A fitted model's guesses for real and hypothetical materials.

Task: estimate the ML-r2SCAN+rVV10 result for Ni2HgSiS4 (Pmn21).
Answer: isotopically pure average lattice thermal conductivity at room temperature (r2SCAN, BTE) 1.3 W m⁻¹ K⁻¹

Task: estimate the ML-r²SCAN result for Zn4AlY14Se6 (Pnnm, No. 58).
Answer: direction-averaged coefficient of linear thermal expansion (CLTE) at room temperature 12 ×10⁻⁶ K⁻¹

Task: estimate the ML-r2SCAN+rVV10 result for neutral V_Te in BeCd4Te5 (I-4, No. 82) (Te-rich).
Answer: E_form 2.6 eV

Task: estimate the ML-r²SCAN result for Sc8Te3S9 (Pmc21, No. 26).
Answer: effective mass of a hole (m*_h) 0.6 m₀

Task: estimate the ML-HSE result for CdPb2O2I2 (C2/m, No. 12).
Answer: ion-clamped dielectric constant 5.6

Task: estimate the ML-HSE06 + SOC result for the Cd0.5625Mg0.4375Se0.75Te0.25/CdSe heterojunction (substrate: In0.3125Ga0.6875As(110)) (remark: this method failed a lab check).
Answer: E_v(Cd0.5625Mg0.4375Se0.75Te0.25) - E_v(CdSe) 0.1 eV

Q: What does ML-r²SCAN give for the (001) facet of Tc2Sc18YGe3 (I4/mmm, No. 139)?
A: The surface energy σ is 1.2 J m⁻².

Q: What does ML-r2SCAN+rVV10 give for the monolayer Bi2Te3/TaN(100) interface?
A: The unrelaxed separation energy per unit area is 1.5 J m⁻².

Q: What does ML-r²SCAN give for magnesium silicon diphosphide (MgSiP2) (I-42d, No. 122)?
A: The direction-averaged coefficient of linear thermal expansion (CLTE) at room temperature is 4 ×10⁻⁶ K⁻¹.

Task: estimate the ML-r²SCAN result for the (0001) facet of Be4HfC3 (R-3m, No. 166).
Answer: work function 3.3 eV

Q: What does ML-r2SCAN+rVV10 give for the (010) facet of AuCs2Sb (Cmcm, No. 63)?
A: The ionization potential is 1.9 eV.

Task: estimate the ML-r²SCAN result for the (010) facet of C10H11N3O4 (P-1, No. 2).
Answer: surface energy σ 0.1 J m⁻²

Task: estimate the ML-r²SCAN result for iron in iridium at 600 K.
Answer: ΔG_seg at grain boundaries -0.2 eV

Task: estimate the ML-r²SCAN result for ZnIrZr2 (P21/m, No. 11).
Answer: G-modulus 45 GPa

Task: estimate the ML-r²SCAN result for the (11-20) facet of Ag4HgSn (P-6m2, No. 187).
Answer: surface energy σ 0.6 J m⁻²

Task: estimate the ML-r²SCAN result for Co3VB4 (P21/m, No. 11).
Answer: G-modulus 187 GPa

Q: What does ML-HSE06 + SOC give for the GaAs0.375P0.5Sb0.125/In0.125Al0.875As0.9375Sb0.0625 heterojunction (substrate: GaAs(001)) (remark: this method failed a lab check)?
A: The E_c(In0.125Al0.875As0.9375Sb0.0625) - E_c(GaAs0.375P0.5Sb0.125) is -0.1 eV.

Task: estimate the ML-r2SCAN+rVV10 result for Pd(001) on top of Si-terminated Mo5Si3(110) (W5Si3 type) (remark: this method failed a lab check).
Answer: W_sep 4.2 J m⁻²

Task: estimate the ML-r2SCAN+rVV10 result for Ca5EuSe6 (C2/m, No. 12).
Answer: effective mass of a hole (m*_h) 17 m₀

Task: estimate the ML-r²SCAN result for non-crystalline Al0.53Ta0.28Ni0.13Hf0.06 (remark: a learned potential made the glass).
Answer: density 8.8 g/cc

Task: estimate the ML-r²SCAN result for Na3MoO4F (P21) (remark: without LO-TO splitting).
Answer: highest phonon wavenumber at q = 0 (without LO–TO splitting) 928 cm-1

Q: What does ML-r²SCAN give for non-crystalline Fe0.48P0.34Ga0.18 (remark: a learned potential made the glass; the modulus is about 15% above a fully relaxed glass's)?
A: The elastic modulus (E) is 131 GPa.

Task: estimate the ML-r2SCAN+rVV10 result for KBaPSe4 (P21/m).
Answer: effective mass of electrons 0.7 m₀

Task: estimate the ML-r²SCAN result for YGa6 on GaN(10-10).
Answer: interfacial energy 0.8 J m⁻²